Machine-learning estimates, not calculations

estimated HSE06 run on cubic diamond (C), substitutional bismuth impurity neighboring the hydrogen interstitial (Bi_C–Hᵢ) finished: pairing energy (Bi_C¹⁺ + Hᵢ¹⁺ → (Bi_C–Hᵢ)²⁺, positive means attraction) = -0.24 eV
estimated HSE06 run on diamond cubic Si (Fd-3m), interstitial C next to interstitial Co finished: pairing energy (Cᵢ¹⁻ + Coᵢ¹⁺ → (Cᵢ–Coᵢ)⁰, positive means attraction) = 1.48 eV
ML-HSE06 run on 4H-SiC, silver dopant on a silicon site neighboring a carbon self-interstitial (Ag_Si–Cᵢ) finished: pairing energy (Ag_Si²⁻ + Cᵢ⁰ → (Ag_Si–Cᵢ)²⁻, positive means attraction) = 1.84 eV
ML-HSE06 run on baddeleyite-type HfO₂, sodium dopant on a hafnium site neighboring a tin dopant on a hafnium site (Na_Hf–Sn_Hf) finished: pairing energy (Na_Hf⁰ + Sn_Hf⁰ → (Na_Hf–Sn_Hf)⁰, positive means attraction) = 0.31 eV
ML-predicted HSE06 run on diamond-cubic Ge, chromium interstitial neighboring the lithium interstitial (Crᵢ–Liᵢ) finished: pairing energy (Crᵢ⁰ + Liᵢ¹⁺ → (Crᵢ–Liᵢ)¹⁺, positive means attraction) = 0.41 eV
ML-estimated HSE06 run on quartz (SiO₂) (No. 154), germanium dopant on a silicon site neighboring a rhenium dopant on a silicon site (Ge_Si–Re_Si) finished: pairing energy (Ge_Si⁰ + Re_Si³⁺ → (Ge_Si–Re_Si)³⁺, positive means attraction) = -0.29 eV
ML-HSE06 run on alpha-Al2O3 (R-3c), Ni on Al's site next to Zr on Al's site finished: pairing energy (n-type limit, EF = Ec, positive means attraction) = 0.61 eV
ML-predicted HSE06 run on wurtzite GaN (P63mc), Li on Ga's site next to P on Ga's site finished: pairing energy (neutral defects, positive means attraction) = 6.39 eV
estimated HSE06 run on cubic In₂O₃, hafnium dopant on an indium site neighboring an oxygen vacancy defect (Hf_In–v_O) finished: pairing energy (neutral defects, positive means attraction) = -0.56 eV
estimated HSE06 run on m-ZrO₂, carbon dopant on an oxygen site neighboring an indium dopant on a zirconium site (C_O–In_Zr) finished: pairing energy (C_O³⁺ + In_Zr¹⁻ → (C_O–In_Zr)²⁺, positive means attraction) = 1.18 eV
surrogate HSE06 run on w-AlN, molybdenum dopant on an aluminum site neighboring the chromium interstitial (Mo_Al–Crᵢ) finished: pairing energy (Mo_Al²⁺ + Crᵢ¹⁺ → (Mo_Al–Crᵢ)³⁺, positive means attraction) = -0.55 eV
surrogate HSE06 run on zinc-blende GaAs (No. 216), indium dopant on a gallium site neighboring the nitrogen interstitial (In_Ga–Nᵢ) finished: pairing energy (neutral defects, positive means attraction) = 0.09 eV